Estimated by a model fitted to DFT

* Fm-3m Ir(100) on Pm-3m YMg(100): ML-r2SCAN+rVV10 interfacial work of separation 4.9 J m-2
* hexagonal NbN (10-11) on CoGe2 (110): ML-r2SCAN+rVV10 interfacial work of separation 3.6 J m-2
* FeCo (110) on Ni3C (10-14): ML-r2SCAN+rVV10 interfacial work of separation 4.3 J m-2
* NiGe (101) on AlAs (111)A: ML-r2SCAN+rVV10 (remark: this method failed a lab check: work of separation) interfacial work of separation 1.6 J m-2
* P4/mmm TiAlN2(001) [rock salt (100)] on F-43m GaSb(110): ML-r2SCAN+rVV10 (remark: this method failed a lab check: work of separation) interfacial work of separation 1.2 J m-2
* Fm-3m Au(110) on Pm-3m FeCo(110): ML-r2SCAN+rVV10 interfacial work of separation 3.3 J m-2
* P6/mmm ZrB2(0001) on Cmcm CaAg(001): ML-r2SCAN+rVV10 interfacial work of separation 2.9 J m-2
* I4/mcm Cr5B3(101) on Fm-3m Rb2Se(110): ML-r2SCAN+rVV10 (remark: this method failed a lab check: work of separation) interfacial work of separation 1.2 J m-2
* NiSi2 (110) on HfSi (001): ML-r2SCAN+rVV10 interfacial work of separation 2.2 J m-2
* CuSe2 (010) on Ag2SO4 (001): ML-r2SCAN+rVV10 (remark: this method failed a lab check: work of separation) interfacial work of separation 0.7 J m-2
* P63/mmc Cr2AlC(0001) on P-6m2 LiPd(10-10): ML-r2SCAN+rVV10 interfacial work of separation 4.1 J m-2
* P63/mmc NiSb(10-10) on I-42d CuBS2(101): ML-r2SCAN+rVV10 (remark: this method failed a lab check: work of separation) interfacial work of separation 1.1 J m-2
* Ni3C (10-14) on BeO (10-10): ML-r2SCAN+rVV10 (remark: this method failed a lab check: work of separation) interfacial work of separation 1.5 J m-2
* P63/mmc Sr(0001) on P63mc Ru7B3(0001): ML-r2SCAN+rVV10 interfacial work of separation 2.8 J m-2
* Pd (111) on ZnPdF6 (01-12): ML-r2SCAN+rVV10 (remark: this method failed a lab check: work of separation) interfacial work of separation 1.2 J m-2
* LaSn3 (111) on Ba3SnO (111): ML-r2SCAN+rVV10 interfacial work of separation 1.4 J m-2
* TiGe2 (010) on rhombohedral MoS2 (0001): ML-r2SCAN+rVV10 (remark: this method failed a lab check: work of separation) interfacial work of separation 0.4 J m-2
* NiSb (0001) on cubic ZnS (110): ML-r2SCAN+rVV10 (remark: this method failed a lab check: work of separation) interfacial work of separation 1.5 J m-2
* CrB4 (101) on CoAsS (010): ML-r2SCAN+rVV10 (remark: this method failed a lab check: work of separation) interfacial work of separation 2 J m-2
* MgIn2S4 (100) on CaWO4 (001): ML-r2SCAN+rVV10 interfacial work of separation 0.6 J m-2
* Nb4O5 (201) on AuSn4 (001): ML-r2SCAN+rVV10 interfacial work of separation 1.2 J m-2
* MnBi (10-10) on ScNi2 (111): ML-r2SCAN+rVV10 interfacial work of separation 2.5 J m-2
* Sr (111)/PtCoO2 (11−20) interface: ML-r2SCAN+rVV10 (remark: this method has passed no lab check, and failed one on pairs that react) interfacial work of separation 2.8 J m-2
* Fe3Si (110) on Zr5Ge3 (10-10): ML-r2SCAN+rVV10 interfacial work of separation 3.6 J m-2
* MgTe2 (100) on TiS3 (10-1): ML-r2SCAN+rVV10 interfacial work of separation 0.3 J m-2
* Cmc21 Cs2Se3(010) on Pnma CaZrO3(010): ML-r2SCAN+rVV10 interfacial work of separation 0.6 J m-2
* I4/mcm TlInTe2(100) on F-43m InAs(111)A: ML-r2SCAN+rVV10 interfacial work of separation 0.7 J m-2
* RhSi (111) on Pd5B2 (100): ML-r2SCAN+rVV10 interfacial work of separation 3.3 J m-2
* VNi3 (101) on CuAu3 (110): ML-r2SCAN+rVV10 interfacial work of separation 4.1 J m-2
* LiPb (10-11) on Nb (100): ML-r2SCAN+rVV10 interfacial work of separation 2.1 J m-2
* ZrIr3 (100) on AlInN2 (110) [wurtzite (10-10)]: ML-r2SCAN+rVV10 (remark: this method failed a lab check: work of separation) interfacial work of separation 2.9 J m-2
* RhSi (110) on Cu15Si4 (110): ML-r2SCAN+rVV10 interfacial work of separation 3.1 J m-2